ML-r2SCAN+U on a learned potential's paths predicts that scandium diffusing interstitially in pyrochlore Mn$_2$Sc$_2$O$_7$ (ion charge: 3, path: the easiest) has a migration barrier E$_m$ of 1.58 eV.

ML-HSE06 predicts that interstitial gold in Au$_3$NbTe$_4$ (space group P-43m) (remark: further charges may be stable) has an ε(0/+1) − E$_v$ of 0.98 eV.

ML-HSE06 gives La$_5$CuSe$_4$O$_8$ (space group P2$_1$2$_1$2$_1$) (remark: without LO-TO splitting) a highest phonon wavenumber at q = 0 (without LO–TO splitting) of 629 cm⁻¹.

ML-r²SCAN predicts that a crystalline TaAlC$_2$/a-HfO$_2$ stack (remark: a learned potential made the glass) has a rigid work of separation of 2.08 J/m².

ML-r²SCAN predicts that Ba$_7$Sn(BO$_3$)$_6$ (space group R-3) (at a temperature of 300 K) has an isotopically pure κ$_{ph}$ of 1.16 W/(m K).

ML-r2SCAN+rVV10 predicts that a-Al$_2$O$_3$–SnO$_2$ (49.3 mol% Al$_2$O$_3$, 50.7 mol% SnO$_2$) (remark: a learned potential made the glass) has a density of 4.66 g/cc.

ML-r2SCAN+rVV10 with HSE06 band edges predicts that C2/c Bi$_2$Ti$_4$O$_{11}$(100) deposited on R-3c LaAlO$_3$(01-12) has a valence band offset of the film with respect to the substrate of -0.58 eV.

ML-r²SCAN gives O6Zr3N (space group P63/mcm) a predicted band-gap energy of 0.26 eV.

ML-r²SCAN gives BiCu2SbS4 (space group Pmn21) (remark: without LO-TO splitting) a highest phonon wavenumber at q = 0 (without LO–TO splitting) of 321 cm⁻¹.

ML-r²SCAN gives ZnMnO2 (space group Cm) a static ε$_r$ of 9.5.

ML-r²SCAN predicts that the (102) surface of Sr2TiGeO6 (space group P4/mmm) has a surface energy γ of 1.19 J/m².

ML-r2SCAN+rVV10 predicts that MoSSe monolayer (S side down) on a TiN(100) electrode has an unrelaxed W$_{sep}$ of 0.82 J/m².

ML-r²SCAN predicts that V5Si3 on InGaP2(001) has an interface energy per unit area of 0.89 J/m².

ML-r2SCAN+rVV10 predicts that Ta$_3$Nb$_3$W$_2$ (1 1 2) (space group Pmmm) has a work function φ of 4.81 eV.

ML-r²SCAN gives largely disordered Cd3Tl on amorphous HfO2 with 4.5 O/nm² between them (remark: a learned potential made the glass; this method failed a lab check) an effective workfunction Φ$_{eff}$ of 4.95 eV.

ML-r2SCAN, quasi-harmonic to first order gives C$_8$GeSi$_7$ (space group P-1) a direction-averaged linear expansion coefficient α$_L$(300 K) computed with the r2SCAN functional of 2.6 10⁻⁶/K.